* BeGaBSe$_4$ (I$\bar{4}$), T = 300 K: ML-DFT (r2SCAN) median lifetime (heat carriers) 41 ps
* Al(OH)$_2$Cl (P2$_1$/m), T = 300 K: ML-r2SCAN+rVV10 median lifetime (heat carriers) 6 ps
* InSbS4 (I-4), at 300 K: ML-r2SCAN+rVV10 median lifetime (heat carriers) 16 ps
* Na$_3$InP$_2$ (Ibam), T = 300 K: ML-DFT (r2SCAN) median lifetime (heat carriers) 4.0 ps